- Pt2Co3GaPu9Ca3 (I-4c2): ML-DFT (r2SCAN) bulk modulus 54 GPa
- Ag2ZnPtS4 (P3m1), (0001) surface: ML-DFT (r2SCAN) ionization potential 4.68 eV